Surrogate-model predictions

compound  functional  work of separation [J m⁻²]
hexagonal niobium nitride (101̄1) on a hexagonal Zr₅Si₃ (101̄0) substrate  surrogate r2SCAN+rVV10  3.53
cubic rhodium (100) on a cubic TbZn (111) substrate  surrogate r2SCAN+rVV10  4.53
hexagonal titanium monoselenide (101̄0) on a cubic PdCu₃ (111) substrate  surrogate r2SCAN+rVV10  1.8
cubic nickel disilicide (110) on a cubic ruthenium aluminide (110) substrate  surrogate r2SCAN+rVV10  3.9